Surrogate-model predictions

The Be_Zr–Al_Hf center in HfZrO₄ [Pc, no. 7] (ordered alloy) was studied in ML-estimated HSE06 (remark: shallow levels aren't counted), where its transition level above valence band (-1/-3) equals 1.77 eV.

Interstitial Na next to interstitial O in diamond-cubic Ge [Fd-3m] was studied in estimated HSE06, where its binding energy (positive if they attract) (between neutral defects) equals 0.37 eV.

The Ti_Hf–Nb_Hf center in baddeleyite-type HfO₂ was studied in ML-estimated HSE06, where its binding energy (positive if they attract) (Fermi level at mid-gap) equals 0.08 eV.

Within estimated r2SCAN, diffusion of interstitial B in GaN [P6₃mc, no. 186] (wurtzite, charge state -1) is found to have a migration barrier of 1.78 eV.

Within estimated HSE06, Sn on Mo's site next to interstitial Na in 2H-MoS2 [P63/mmc] is found to have a binding energy (positive if they attract) (Sn_Mo(-1) + Na_i(+1) → Sn_Mo–Na_i(0)) of 0.49 eV.

Within ML-predicted HSE06, the As_O–Ag_In center in cubic In₂O₃ (remark: shallow levels aren't counted) is found to have a transition level above valence band (+1/-1) of 2.48 eV.

Zn migration by the interstitial mechanism in ZrO2 [P42/nmc] (tetragonal, charge +2) was studied in ML-estimated r2SCAN, where its migration barrier equals 1.73 eV.

The Nᵢ–As_O center in zircon-type HfSiO₄ was studied in surrogate HSE06 (remark: shallow levels aren't counted), where its transition level above valence band (+7/+4) equals 0.09 eV.

Within ML-HSE06, the Sr_B–Hf_B center in h-BN is found to have a binding energy (positive if they attract) (Fermi level at the conduction band's bottom) of 0.69 eV.

Within ML-predicted HSE06, the Niᵢ–Ca_La center in hexagonal La₂O₃ is found to have a binding energy (positive if they attract) (Fermi level at mid-gap) of 0.52 eV.

Within ML-estimated HSE06, Lu on Al's site next to interstitial Cu in α-Al2O3 [R-3c] (remark: shallow levels aren't counted) is found to have a transition level above valence band (+3/+2) of 0.82 eV.

The Lu_Zn–As_O center in B4 ZnO was studied in ML-HSE06 (remark: shallow levels aren't counted), where its transition level above valence band (+1/0) equals 1.1 eV.

Within estimated HSE06, Se on O's site next to interstitial Mn in Si2N2O [Cmc21] is found to have a binding energy (positive if they attract) (Se_O(0) + Mn_i(+2) → Se_O–Mn_i(+2)) of 0.58 eV.

Within ML-r2SCAN, diffusion of interstitial Sn in ZnS [F-43m, no. 216] (zinc-blende, charge state +2) is found to have a migration barrier of 1.03 eV.

Within ML-HSE06, the Liᵢ–Hᵢ center in diamond cubic Si [Fd-3m, no. 227] is found to have a binding energy (positive if they attract) (Fermi level at the conduction band's bottom) of 1.09 eV.

The V_O–W_Ga center in monoclinic Ga₂O₃ was studied in surrogate HSE06, where its binding energy (positive if they attract) (W_Ga(+3) + v_O(+2) → W_Ga–v_O(+5)) equals -1.85 eV.

The Nᵢ–Zn_Y center in cubic Y₂O₃ was studied in surrogate HSE06, where its binding energy (positive if they attract) (between neutral defects) equals 2.7 eV.

The Pd_Si–C_Si center in 3C-SiC was studied in surrogate HSE06, where its binding energy (positive if they attract) (Fermi level at the valence band's top) equals 0.46 eV.

Diffusion of interstitial Ta in GaAs [F-43m, no. 216] (zinc-blende, charge state +2) was studied in surrogate r2SCAN, where its migration barrier equals 1.82 eV.

The Ta_W–Ca_W center in 2H-WSe₂ [P6₃/mmc, no. 194] was studied in ML-estimated HSE06, where its binding energy (positive if they attract) (Ca_W(0) + Ta_W(-1) + h⁺ → Ca_W–Ta_W(0)) equals 0.59 eV.

Migration of the Pt_C–V_C pair in TaC [Fm-3m, no. 225] (rock-salt) was studied in ML-r2SCAN, where its migration barrier equals 4.12 eV.

Within surrogate HSE06, the F_P–Be_In center in cubic InP [F-43m, no. 216] is found to have a binding energy (positive if they attract) (Fermi level at the conduction band's bottom) of 0.59 eV.

Be on Sn's site next to interstitial K in rutile SnO2 [P42/mnm] was studied in surrogate HSE06, where its binding energy (positive if they attract) (between neutral defects) equals 3.02 eV.

Lu on Si's site next to S on O's site in alpha-quartz SiO2 [P3221] was studied in ML-estimated HSE06, where its binding energy (positive if they attract) (Fermi level at the conduction band's bottom) equals 0.39 eV.